Crystal, Symmetry, Method, Elastic modulus (E) [GPa]
Re₂ZnAl, "P4mm, No. 99", ML-r2SCAN meta-GGA, 327
Li2Ga5Cu3Te3Se7, Pna21, ML-r2SCAN+rVV10, 63